Rough figures, taken from calculations and perturbed at random

* monoclinic HfO2, Al on the Hf site paired with Ta on the Hf site: approximate HSE06 (remark: the host may rearrange around Al_Hf–Ta_Hf(+2)) +2/+1 thermodynamic level (from VBM) 0.52 eV
* α-Al2O3, Zn on the Al sublattice paired with a single Hf atom replacing Al at nearest-neighbour distance: approximate HSE06 binding energy associated with Hf_Al(+1) + Zn_Al(+1) → Hf_Al–Zn_Al(+2) -0.5 eV